Compound & Method & Remark & Density [g/cm^3] \\
\hline
amorphous Y60La15Si13Hf12 oxide & ML-r2SCAN+rVV10 & a learned potential made the glass & 5.60 \\
a-Al$_{0.53}$W$_{0.24}$Zr$_{0.23}$O$_x$N$_y$ (N/(N+O) = 0.14) & ML-r2SCAN+rVV10 & a learned potential made the glass & 5.01 \\